Estimated by a model fitted to DFT

{"compound": "4H-SiC", "system": "first-neighbour pair formed by Ti substituting for C and Pt on the C sublattice", "method": "ML-predicted HSE06", "remark": "shallow levels aren't counted", "0/-1 level relative to the VBM [eV]": 2.34}
{"compound": "baddeleyite (ZrO2)", "system": "B_Zr-Mg_Zr pair", "method": "ML-predicted HSE06", "neutral binding energy [eV]": 1.28}
{"compound": "diamond cubic elemental silicon", "system": "complex of interstitial vanadium and interstitial sodium", "method": "estimated HSE06", "complex binding energy (neutral pair from neutral constituents, positive = bound) [eV]": 0.57}
{"compound": "wurtzite AlN", "system": "Li on Al's site next to Mn on Al's site", "method": "ML-predicted HSE06", "remark": "shallow levels aren't counted", "position of the -2/-3 level above the VBM [eV]": 3.7}
{"compound": "C", "space_group": "Fd-3m", "system": "As on the C sublattice directly beside Te occupying one C site", "method": "ML-predicted HSE06", "neutral binding energy [eV]": 0.99}
{"compound": "monoclinic HfO2", "space_group": "P21/c", "system": "interstitial Na next to interstitial O", "method": "ML-HSE06", "remark": "shallow levels aren't counted", "position of the +2/+1 level above the VBM [eV]": 0.6}
{"compound": "zinc-blende ZnTe", "system": "Na on Zn's site next to interstitial Fe", "method": "ML-estimated HSE06", "remark": "shallow levels aren't counted", "ε(0/-1) referenced to the valence band edge [eV]": 1.3}
{"compound": "wurtzite GaN", "space_group": "P63mc", "system": "C_i-C_i complex", "method": "ML-predicted HSE06", "binding energy (positive if they attract) (C_i(0) + C_i(0) → C_i–C_i(0)) [eV]": 2.86}
{"compound": "α-Al2O3", "space_group": "R-3c", "system": "interstitial Li next to interstitial vanadium (V, which isn't a vacancy)", "method": "ML-predicted HSE06", "complex binding energy for p-type limit, EF = Ev (positive = bound) [eV]": -0.87}
{"compound": "cubic GaAs", "system": "complex of Mo substituting for Ga and a H atom at an interstitial site", "method": "estimated HSE06", "binding energy associated with Mo_Ga(+1) + H_i(+1) → Mo_Ga–H_i(+2) [eV]": 0.1}
{"compound": "HfZrO4", "space_group": "Pc", "system": "Ar_int in charge state 0, ordered ferroelectric", "method": "estimated HSE06", "rate-limiting migration barrier [eV]": 1.51}
{"compound": "cubic Sc2O3", "system": "N_O-Ti_Sc complex", "method": "ML-HSE06", "remark": "shallow levels aren't counted", "E(+5/+4) − E_VBM [eV]": 0.99}
{"compound": "bixbyite In2O3", "space_group": "Ia-3", "system": "Ni at a site normally held by In directly beside Sc at a site normally held by In", "method": "ML-predicted HSE06", "remark": "shallow levels aren't counted", "thermodynamic +2/+1 level above the valence band [eV]": 0.35}
{"compound": "2H-WS2", "space_group": "P63/mmc", "system": "Zn at a W site beside substitutional Cl on the S sublattice", "method": "estimated HSE06", "charge-conserving binding energy for Cl_S(+1) + Zn_W(-1) → Cl_S–Zn_W(0) [eV]": 1.34}
{"compound": "TiO2", "system": "Mo interstitial in the +3 charge state, rutile", "method": "estimated r2SCAN", "migration enthalpy [eV]": 1.79}
{"compound": "zinc-blende SiGe", "space_group": "F-43m", "system": "nearest-neighbor pair of a C_i interstitial and B substituting for Ge, an ordered alloy", "method": "ML-predicted HSE06", "remark": "shallow levels aren't counted", "0/-1 level, VBM-referenced [eV]": 0.64}
{"compound": "hexagonal BN", "system": "N vacancy directly beside one Na atom in an interstitial position", "method": "surrogate HSE06", "binding energy at E_F = the conduction band's bottom [eV]": 2.56}
{"compound": "diamond-cubic Ge", "system": "complex of substitutional nitrogen on the germanium sublattice and a cobalt interstitial", "method": "ML-predicted HSE06", "defect-pair binding energy for N_Ge(-1) + Co_i(+1) → N_Ge–Co_i(0) [eV]": 1.14}
{"compound": "rhombohedral LaAlO3", "system": "Sr_La-Cr_i pair", "method": "estimated HSE06", "remark": "shallow levels aren't counted", "ε(-1/-2) referenced to the valence band edge [eV]": 5.26}
{"compound": "hafnon, HfSiO4", "system": "La at a site normally held by Si paired with a single Hf vacancy at nearest-neighbour distance", "method": "ML-HSE06", "remark": "shallow levels aren't counted", "(-2/-3) level measured from the valence band maximum [eV]": 2.42}
{"compound": "In0.5Ga0.5As, with In and Ga in alternate (001) planes (the real alloy is mostly random)", "system": "+3 state of mobile interstitial Co", "method": "ML-r2SCAN", "migration barrier [eV]": 0.74}
{"compound": "CaF2", "system": "mobile interstitial As carrying total charge +3, fluorite-type", "method": "surrogate r2SCAN", "energy barrier for diffusion (excluding formation) [eV]": 1.95}
{"compound": "B4 ZnO", "system": "C_O-Na_Zn pair", "method": "surrogate HSE06", "energy released by the reaction C_O(+4) + Na_Zn(-1) + h⁺ → C_O–Na_Zn(+4) [eV]": 3.57}
{"compound": "quartz-type GeO2", "system": "Li-on-Ge substitution immediately neighbouring substitutional Ge on the O site", "method": "ML-estimated HSE06", "charge-conserving binding energy for Ge_O(+2) + Li_Ge(+1) → Ge_O–Li_Ge(+3) [eV]": 8.4}